Learned estimates of DFT results for materials that may not exist

R3̄ SbI₃(0001) on top of I4/mmm Sr₃Ti₂O₇(001) | ML-r2SCAN+rVV10 with HSE06 band edges | Ev(SbI₃) - Ev(Sr₃Ti₂O₇) -1.11 eV
ScGa–AlGaN₂(0001̄) interface | ML-r2SCAN with HSE06 band edges (remark: this method failed a lab check) | Schottky barrier to the conduction band 1.68 eV
film of Hf₀.₇Al₀.₃O₁.₁₃N₀.₄₈ on 4H-SiC | ML-r2SCAN with hybrid band edges (remark: a learned potential made the glass; this method failed a lab check) | conduction-edge offset (Hf₀.₇Al₀.₃O₁.₁₃N₀.₄₈ relative to 4H-SiC) 0.35 eV
TiIr3 on AlGaN2(10-10) | ML-r2SCAN with HSE06 band edges (remark: this method failed a lab check) | Schottky barrier to the conduction band 2.06 eV
Ga₃ZnSr₂ (I4/m) | ML-DFT-r2SCAN | plasma energy 3.16 eV
HfZr2B6 (R-3m), B migration by the vacancy mechanism, path: the easiest | ML-r2SCAN on a learned potential's paths | activation barrier for hopping 2.17 eV
SrSnTa2O7 (I-4m2) | ML-DFT-r2SCAN | mh* 1.14 m_0
Y₈Ac₄Ge₃Te₉ (Immm) | ML-r2SCAN+rVV10 | modulus of elasticity in shear 34.6 GPa
Ge4Se9 (Pca21), N on Se's site | ML-r2SCAN+rVV10 with HSE06 band edges (remark: further charges may be stable) | ε(0/−) − Ev 1.03 eV
Zn₃GeI₁₀Br₂ (C2/c) | ML-r2SCANh | predicted band gap Eg 2.25 eV
Co₄VTi₃ (P4/mmm) | ML-DFT-r2SCAN | predicted band gap Eg 0.00 eV
GaAg₃SrSe₄ (C2/m) | ML-DFT-HSE06 | static dielectric constant κ 14.9
In₂SrGe₂ (R3̄m) | ML-DFT-HSE06 | predicted band gap Eg 0.00 eV
amorphous Ni₀.₃₅Fe₀.₃₂P₀.₃₃ | ML-DFT-r2SCAN (remark: a learned potential made the glass) | density ρ 7.00 g/cm^3
Hg₂GeO₄ (Fddd), neutral missing oxygen atom, O-rich conditions | ML-r2SCAN+rVV10 | formation enthalpy 2.42 eV
In0.8125Ga0.1875As/In0.75Ga0.25As0.25P0.75 on In0.5Al0.5As(001) | ML-HSE06 + spin-orbit coupling (remark: this method failed a lab check) | Ev(In₀.₈₁₂₅Ga₀.₁₈₇₅As) - Ev(In₀.₇₅Ga₀.₂₅As₀.₂₅P₀.₇₅) 0.37 eV
Y₁₁Ga₉CuSi₃Pt₃ (R3̄m) | ML-DFT-r2SCAN | plasma energy 2.17 eV
Li4Ca4Sb3As (Pnma), (010) surface | ML-r2SCAN+rVV10 | E_surf 0.88 J m⁻²
GaRb₂F₅ (P4/mmm) | ML-DFT-r2SCAN | predicted band gap Eg 6.42 eV
AlSb/GaAs0.3125Sb0.6875 on GaSb(001) | ML-HSE06 + spin-orbit coupling (remark: this method failed a lab check) | Ev(AlSb) - Ev(GaAs₀.₃₁₂₅Sb₀.₆₈₇₅) -0.40 eV
CeNiAl3 (I4mm), Al migration by the vacancy mechanism, path: the easiest | ML-r2SCAN on a learned potential's paths | activation barrier for hopping 0.63 eV
amorphous aluminum tin yttrium oxynitride (Sn/(Al+Sn+Y) = 0.41, Y/(Al+Sn+Y) = 0.11, N/(N+O) = 0.41) | ML-r2SCAN+rVV10 (remark: a learned potential made the glass) | energy of formation -1.92 eV per atom
Li₂CsI₃ (Cmcm) | ML-r2SCAN+rVV10 | electron effective mass m* 0.43 m_0
Ti (Pm3̄n), single silicon impurity atom | ML-DFT-r2SCAN | enthalpy of dissolution of the solute from its elemental form -1.58 eV